Machine-learning estimates, not calculations

Q: What does estimated r2SCAN give for interstitially diffusing Hf with charge +2 in ZnTe (F-43m) (zinc-blende)?
A: The migration energy is 1.52 eV.

Q: What does estimated r2SCAN give for C migration by the interstitial mechanism in GaAs (F-43m) (zinc-blende, charge +2)?
A: The migration energy is 0.96 eV.